Output of a DFT surrogate for possibly hypothetical materials (not simulated directly)

Calculations on Na2SbAsSe4 [P-1] with ML-DD-RSH-CAM with spin-orbit coupling yield a predicted band gap of 1.69 eV.

Calculations on Ba6PS2Br3 [C2/m] with ML-HSE06 hybrid DFT yield a predicted band gap of 0.00 eV.

With ML-GW (G₀W₀@r²SCAN), we obtain for K4HfMgHg2Se7 [C2/c, no. 15] a predicted band gap of 2.85 eV.

Calculations on silver iron scandium selenide (Ag2FeScSe4) [Pmn21, no. 31] with ML-HSE06 hybrid DFT yield a predicted band gap of 1.68 eV.

With ML-HSE06 hybrid DFT, we obtain for CsLi2(SH)3 [P21/m] a predicted band gap of 4.61 eV.

With ML-HSE06 hybrid DFT, we obtain for zirconium aluminum silver sulfide (Zr2AlAg2S4) [Fmmm, no. 69] a predicted band gap of 0.00 eV.

With ML-HSE06 hybrid DFT, we obtain for Ir4Al intermetallic [I4/m, no. 87] a predicted band gap of 0.00 eV.

With ML-HSE06 hybrid DFT, we obtain for Na3HTe [Pm-3m] a predicted band gap of 3.62 eV.

Calculations on FrRbTlBr3 [P21/m] with ML-HSE06 hybrid DFT yield a predicted band gap of 4.15 eV.

Calculations on β-KBiP2Se6 with ML-HSE06 hybrid DFT yield a predicted band gap of 2.43 eV.

With ML-GW (G₀W₀@r²SCAN), we obtain for AsGaO3 [P-3, no. 147] a predicted band gap of 6.05 eV.

Calculations on Ag2MgSiTe4 [Pc, no. 7] with ML-HSE06 hybrid DFT yield a predicted band gap of 1.89 eV.